# Learned estimates of DFT results for real and hypothetical materials

ML-r2SCAN+rVV10 with HSE06 band edges predicts that the ZrTe2/Bi2Te3 monolayer junction (remark: this method failed a lab check) has a Schottky barrier height for electrons of -0.07 eV. ML-r2SCAN gives amorphous Si48La34Y18 oxide (remark: a learned potential made the glass) a ΔE_form of -3.40 eV atom⁻¹. ML-r2SCAN+rVV10 predicts that Sb-As-S glass (27 at.% As and 27 at.% S, balance Sb) (remark: a learned potential made the glass) has a mass density ρ_m of 5.03 g/cc. ML-r2SCAN predicts that LaPdSi3 [No. 1] has an enthalpy of formation of -0.68 eV atom⁻¹. ML-r2SCAN with HSE06 band edges gives the Ir/ZnO (0001) interface (remark: this method failed a lab check) a Schottky barrier height for electrons of 1.10 eV. ML-HSE06+SOC gives In0.6875Ga0.3125As0.25P0.75/AlSb0.625P0.375 (substrate: InP(001)) (remark: this method failed a lab check) a band offset VBM(In0.6875Ga0.3125As0.25P0.75) − VBM(AlP0.375Sb0.625) of -0.28 eV. ML-r2SCAN predicts that MgBe2H6 [P21] has a static dielectric constant ε_0 of 6.22. ML-r2SCAN+rVV10 gives Cu-H glass (43 at.% H, balance Cu, density 1.716 g/cm³) (remark: a learned potential made the glass) a per-atom formation energy of 0.20 eV atom⁻¹.